Crystal & Method & Remark & Work of separation [J/m²] \\
\hline
Lu(10-11) on MgPd(110) & ML-r²SCAN+rVV10 & this method failed a lab check & 2.70 \\
Cd2GeAs4(001) on AlAs(100) & ML-r²SCAN+rVV10 & this method failed a lab check & 1.05 \\
CuAlS2(110) on MgAu(111) & ML-r²SCAN+rVV10 & this method failed a lab check & 1.08 \\
CsF(100) on IrO2(110) & ML-r²SCAN+rVV10 & this method failed a lab check & 0.92 \\
YN(100) on SrPd2(110) & ML-r²SCAN+rVV10 & this method failed a lab check & 1.60 \\
P42/mnm TaO2(110) on R-3m Sb2Te2Se(0001) & ML-r²SCAN+rVV10 & this method failed a lab check & 0.44 \\
V3Ge(100) on CaMg2As2(0001) & ML-r²SCAN+rVV10 & this method failed a lab check & 1.86 \\
Pnma MoGe2(101) on Cmmm Nb5B6(010) & ML-r²SCAN+rVV10 & this method failed a lab check & 4.26 \\
SrZnO2(001) on tetragonal BaTiO3(110) & ML-r²SCAN+rVV10 & this method failed a lab check & 2.07 \\
HfSe3(001) on Rb2O(111) & ML-r²SCAN+rVV10 & this method failed a lab check & 0.52 \\
KCl(100) on tetragonal PbTiO3(210) & ML-r²SCAN+rVV10 & this method failed a lab check & 0.69 \\
Zr2Si(101) on VH2(111) & ML-r²SCAN+rVV10 & this method failed a lab check & 2.49 \\
NaH(100) on BaMg2Sb2(10-11), lattice match 2 & ML-r²SCAN+rVV10 & this method failed a lab check & 0.45 \\
Sc2C(01-11) on Li3N(10-10) & ML-r²SCAN+rVV10 & this method failed a lab check & 1.22 \\
Im-3m Li(100) on Im-3m W(110) & ML-r²SCAN+rVV10 & this method failed a lab check & 2.27 \\
CdSnP2(100) on ZnO(11-20) & ML-r²SCAN+rVV10 & this method failed a lab check & 0.92 \\
P-6m2 NbN(10-10) on Fm-3m LaSe(100) & ML-r²SCAN+rVV10 & this method failed a lab check & 1.94 \\
LaSe(100) on Th(100), lattice match 2 & ML-r²SCAN+rVV10 & this method failed a lab check & 1.35 \\
PtAl(111) on Zn(0001) & ML-r²SCAN+rVV10 & this method failed a lab check & 2.52 \\
P6422 TaSi2(0001) on Pm-3m SmZn(111) & ML-r²SCAN+rVV10 & this method failed a lab check & 3.05 \\
P-3m1 La2O3(0001) on P63/mmc VP(10-10) & ML-r²SCAN+rVV10 & this method failed a lab check & 1.06 \\
CaH2(011) on tetragonal ZrO2(001) & ML-r²SCAN+rVV10 & this method failed a lab check & 1.41 \\
Al5C3N(0001) on SrSiO3(10-1) & ML-r²SCAN+rVV10 & this method failed a lab check & 0.67 \\
Pm-3m ThTe(100) on Fm-3m CoSi2(110) & ML-r²SCAN+rVV10 & this method failed a lab check & 3.86 \\
P-3m1 SrZn2As2(0001) on I4/mmm TiAl3(101) & ML-r²SCAN+rVV10 & this method failed a lab check & 2.00 \\
AgInTe2(110) on HfS2(0001) & ML-r²SCAN+rVV10 & this method failed a lab check & 0.19 \\
Pmmn Cu3Al(100) on R-3c Ga2O3(01-12) & ML-r²SCAN+rVV10 & this method failed a lab check & 1.74 \\
P4/nmm CuMnAs(001) on Fm-3m Pd(111), fit 2 & ML-r²SCAN+rVV10 & this method failed a lab check & 4.05 \\
LaMg3(110) on ScPt(110) & ML-r²SCAN+rVV10 & this method failed a lab check & 2.17 \\
CaO2H2(0001) on LaCuOS(001) & ML-r²SCAN+rVV10 & this method failed a lab check & 0.75 \\
TaMoN(001) on GaAs(100), lattice match 2 & ML-r²SCAN+rVV10 & this method failed a lab check & 1.35 \\
Ir(100) on monoclinic MoO2(010) & ML-r²SCAN+rVV10 & this method failed a lab check & 2.78 \\